Predictions of a model fitted to DFT for materials that may not exist (not first-principles results):

Task: estimate the ML model of a dielectric-dependent hybrid+SOC result for PbHfO3/PbTiO3 grown on AgTaO3(001) (remark: this method failed a lab check).
Answer: valence band step from PbTiO3 to PbHfO3 -0.21 eV